Machine-learning estimates, not calculations

We ran ML-estimated HSE06 on a complex of a chlorine interstitial and tungsten on the boron site in boron nitride in F4̄3m, #216 and found that its binding energy E_b for (W_B–Clᵢ)⁰ from W_B⁺¹ + Clᵢ⁻¹ (positive = bound) is 2.58 eV.
We ran surrogate HSE06 on a complex of tin on the zinc site and beryllium on the zinc site in zincite (zinc oxide) and found that its binding energy E_b for Fermi level at the valence band maximum (positive = bound) is 0.05 eV.
When a complex of silicon on the gallium site and iron on the gallium site in CuAu-I ordered In₀.₅Ga₀.₅As in P4̄m2, #115 (long-range-ordered alloy) is calculated with ML-estimated HSE06, the binding energy E_b for Fermi level at the conduction band minimum (positive = bound) is 0.3 eV.
When migration of the iron interstitial in θ-alumina (neutral charge state) is calculated with surrogate HSE06, the migration barrier is 0.14 eV.
When a complex of tantalum on the gallium site and carbon on the arsenic site in zinc-blende gallium arsenide in F4̄3m, #216 is calculated with ML-predicted HSE06 (remark: shallow levels aren't counted), the (0/-1) level relative to the valence band maximum is 1.24 eV.
We ran ML-predicted r2SCAN on migration of the cobalt interstitial in polar orthorhombic hafnium oxide (1+ charge state) and found that its migration barrier is 1.98 eV.
We ran estimated HSE06 on a complex of strontium on the aluminum site and boron on the aluminum site in w-aluminum nitride (remark: shallow levels aren't counted) and found that its (+1/0) level's depth below the conduction band minimum is 4.79 eV.
We ran estimated HSE06 on Te on C's site next to a vacancy of C in 4H-SiC in P63mc and found that its binding energy E_b for (Te_C–V_C)⁺² from Te_C⁺² + V_C⁰ (positive = bound) is 1.89 eV.
We ran estimated r2SCAN on migration of the chlorine interstitial in rock-salt magnesium oxide (1+ charge state) and found that its migration barrier is 1.6 eV.
We ran surrogate HSE06 on a complex of a nickel interstitial and a potassium interstitial in zinc-blende gallium phosphide and found that its binding energy E_b for (Kᵢ–Niᵢ)⁺¹ from Kᵢ⁺¹ + Niᵢ⁰ (positive = bound) is 0.12 eV.
When Ba migration by the vacancy mechanism in InP in F-43m (zinc-blende, on In's site, paired with a vacancy of In, charge -4) is calculated with estimated HSE06, the migration barrier is 2.12 eV.
We ran ML-estimated r2SCAN on migration of the zinc interstitial in tetragonal zirconia (2+ charge state) and found that its migration barrier is 1.71 eV.
When a complex of magnesium on the hafnium site and iron on the hafnium site in ordered Hf₀.₅Zr₀.₅O₂ in Pc, #7 (long-range-ordered alloy) is calculated with ML-predicted HSE06 (remark: shallow levels aren't counted), the (0/-1) level relative to the valence band maximum is 1.16 eV.
When vacancy-mediated chromium diffusion on the titanium sublattice in rock-salt titanium carbide is calculated with ML-estimated r2SCAN, the migration barrier is 5.17 eV.
When Lu on Si's site next to interstitial O in alpha-quartz SiO2 in P3221 is calculated with ML-predicted HSE06 (remark: shallow levels aren't counted), the (+2/+1) level relative to the valence band maximum is 0.55 eV.
When Cr migration by the vacancy mechanism in Ag in Fm-3m (fcc, on Ag's site, paired with a vacancy of Ag) is calculated with surrogate r2SCAN, the migration barrier is 0.57 eV.
When a complex of a manganese interstitial and a hydrogen interstitial in sinoite (disilicon dinitride oxide) is calculated with estimated HSE06, the binding energy E_b for Fermi level at the valence band maximum (positive = bound) is -1.36 eV.
We ran ML-predicted r2SCAN on migration of the magnesium interstitial in zinc-blende ZnTe (neutral charge state) and found that its migration barrier is 0.98 eV.
When a complex of sodium on the germanium site and beryllium on the germanium site in rutile germanium dioxide in P4₂/mnm, #136 is calculated with ML-predicted HSE06 (remark: shallow levels aren't counted), the (-1/-2) level relative to the valence band maximum is 1.55 eV.
We ran ML-estimated HSE06 on B on Sc's site next to Ca on Sc's site in cubic Sc2O3 in Ia-3 (remark: shallow levels aren't counted) and found that its (-1/-3) level relative to the valence band maximum is 5.62 eV.
When a complex of a lithium interstitial and magnesium on the aluminum site in zinc-blende aluminum arsenide in F4̄3m, #216 is calculated with surrogate HSE06, the binding energy E_b for neutral defects (positive = bound) is 2.61 eV.
When a complex of indium on the strontium site and gallium on the titanium site in tetragonal strontium titanate is calculated with estimated HSE06, the binding energy E_b for (Ga_Ti–In_Sr)⁺² from Ga_Ti⁺¹ + In_Sr⁺¹ (positive = bound) is 0.12 eV.
When a complex of zirconium on the zinc site and molybdenum on the zinc site in zinc-blende ZnS is calculated with estimated HSE06, the binding energy E_b for Fermi level at the conduction band minimum (positive = bound) is 0.27 eV.
We ran surrogate HSE06 on a complex of a cobalt interstitial and selenium on the sulfur site in tungstenite (tungsten disulfide) in P6₃/mmc, #194 (remark: shallow levels aren't counted) and found that its (+1/0) level relative to the valence band maximum is 1.26 eV.